Estimates, from a fitted model

For each compound: ML-estimated band gap [electron volts]; ML-estimated Young's modulus [gigapascals]; ML-estimated thermal conductivity k [W m⁻¹ K⁻¹]; ML-estimated formation energy [eV/atom]
CaPNO2, 5.8 128 3.95 -2.42
Li2SeBr6, 2.3 22.0 0.64 -0.86
Sc0.02Pt0.98O1.9804, 1.5 218 43.8 -0.63
Ca3.58Lu0.42Bi3, 0.36 55 0.92 -0.97
Cs2.4Rb0.6TbBr6, 5.2 16.6 0.454 -2.18
Bi2InClO4, 2.4 93 2.06 -1.51
MoSb3O7, 2.3 61 1.86 -1.62
Fm-3m Pb0.95Nb0.05Te0.55Se0.35S0.1, 0.32 61 0.96 -0.42
IrNaCs2C6N6, 6.2 25.4 1.59 -0.25
RbP4O10, 7.5 51 2.39 -2.42
Tl1.91N0.09H0.48TeCl6, 2.6 18.6 0.338 -0.81
Ag6AlInSe7Zn, 1.4 41.2 0.292 -0.43
Ba2SiTe2Se2, 2.1 36.7 0.75 -1.49
TlMnTaO4, 2.6 102 1.57 -2.34
Pb0.84Sr0.16S, 1.2 70 0.83 -0.80
TlYTe1.8Se0.2 (No. 166), 1.0 50 0.83 -1.20
CdBPS5, 3.2 42.7 1.65 -0.53
La2TiZn0.03Co0.97O6 (No. 14), 1.6 191 2.41 -3.22
CuAl0.86Ga0.14O2, 3.3 207 5.8 -2.25
Na2Zn1.25Ba0.75S3, 3.5 55 1.02 -1.44
Mn0.83Cd0.17Te, 1.8 37.1 1.87 -0.52
Fe9Tl10Te12Se2, 0.39 33.6 0.70 -0.25
GeTe0.85Se0.15, 0.63 52 1.17 -0.21
Ba0.7Sr0.3Fe1.79Se3, 0.27 42.7 1.31 -1.05
La5P2Se9Cl3, 2.2 57 0.99 -1.74
Sr2Ba2B4O10, 5.4 69 1.88 -3.08
CdSb2F8, 5.0 36.9 0.77 -2.36
CaAg2Ge0.6Sn0.4S4, 2.0 39.8 0.463 -0.82
CuGa0.9Cr0.1O2 (No. 166), 2.8 160 4.32 -1.62
W2BiDyO9, 3.3 119 1.45 -2.40
Nb4Na2Si3Se4S25, 1.8 32.0 1.38 -0.74
Li2Pd3S4O12, 2.4 34.5 4.42 -1.34